crystal; method; remark; result
Al0.25Ga0.75P/AlP on In0.0625Ga0.9375P(001); ML-HSE06 + SOC; this method failed a lab check; conduction band offset of AlP with respect to Al0.25Ga0.75P -0.45 eV
MgS0.4375Se0.5625/Zn0.25Cd0.5Mg0.25Se on ZnSe0.9375Te0.0625(001); ML-HSE06 + SOC; this method failed a lab check; conduction band offset of Zn0.25Cd0.5Mg0.25Se with respect to MgS0.4375Se0.5625 -0.88 eV
GaAs0.25P0.75/Al0.125Ga0.875As0.25P0.75 on GaAs(001); ML-HSE06 + SOC; this method failed a lab check; conduction band offset of Al0.125Ga0.875As0.25P0.75 with respect to GaAs0.25P0.75 -0.02 eV
Si0.5625Ge0.4375/Si0.6875Ge0.28125Sn0.03125 on Si0.75Ge0.25(110); ML-HSE06 + SOC; this method failed a lab check; conduction band offset of Si0.6875Ge0.28125Sn0.03125 with respect to Si0.5625Ge0.4375 -0.08 eV
In0.625Ga0.375As/In0.625Ga0.375As0.5625Sb0.4375 on In0.625Al0.375As(001); ML-HSE06 + SOC; this method failed a lab check; conduction band offset of In0.625Ga0.375As0.5625Sb0.4375 with respect to In0.625Ga0.375As 0.25 eV
GaP0.25Sb0.75/Zn0.25Mg0.75Se on In0.25Ga0.75As(001); ML-HSE06 + SOC; this method failed a lab check; conduction band offset of Zn0.25Mg0.75Se with respect to GaP0.25Sb0.75 -0.01 eV
InP/In0.75Al0.25As on InAs(001); ML-HSE06 + SOC; this method failed a lab check; conduction band offset of In0.75Al0.25As with respect to InP -0.14 eV
Mg0.125Zn0.875O/In0.1875Al0.375Ga0.4375N on GaN(0001); ML-HSE06 + SOC; this method failed a lab check; conduction band offset of In0.1875Al0.375Ga0.4375N with respect to Mg0.125Zn0.875O 0.08 eV
AlSb/Al0.5Ga0.5As0.375Sb0.625 on In0.0625Al0.9375Sb(001); ML-HSE06 + SOC; this method failed a lab check; conduction band offset of Al0.5Ga0.5As0.375Sb0.625 with respect to AlSb -0.46 eV
In0.375Al0.625As/In0.1875Al0.8125As on In0.125Ga0.875As(001); ML-HSE06 + SOC; this method failed a lab check; conduction band offset of In0.1875Al0.8125As with respect to In0.375Al0.625As -0.04 eV
In0.4375Ga0.5625P/In0.3125Al0.5Ga0.1875P on In0.1875Al0.8125As(110); ML-HSE06 + SOC; this method failed a lab check; conduction band offset of In0.3125Al0.5Ga0.1875P with respect to In0.4375Ga0.5625P 0.11 eV
InAs0.4375P0.5625/In0.5Al0.5As0.625Sb0.375 on InP(110); ML-HSE06 + SOC; this method failed a lab check; conduction band offset of In0.5Al0.5As0.625Sb0.375 with respect to InAs0.4375P0.5625 0.56 eV
Cd0.9375Mg0.0625S0.125Te0.875/Hg0.375Cd0.625S0.25Te0.75 on CdTe(001); ML-HSE06 + SOC; this method failed a lab check; conduction band offset of Hg0.375Cd0.625S0.25Te0.75 with respect to Cd0.9375Mg0.0625S0.125Te0.875 -0.58 eV
AlAs0.875Sb0.125/In0.375Al0.625As on GaAs(001); ML-HSE06 + SOC; this method failed a lab check; conduction band offset of In0.375Al0.625As with respect to AlAs0.875Sb0.125 0.16 eV
Al0.375Ga0.625As0.4375P0.5625/In0.375Al0.625P on GaAs(001); ML-HSE06 + SOC; this method failed a lab check; conduction band offset of In0.375Al0.625P with respect to Al0.375Ga0.625As0.4375P0.5625 -0.12 eV
In0.0625Al0.625Ga0.3125As0.875Sb0.125/In0.875Ga0.125P on GaSb(110); ML-HSE06 + SOC; this method failed a lab check; conduction band offset of In0.875Ga0.125P with respect to In0.0625Al0.625Ga0.3125As0.875Sb0.125 -0.34 eV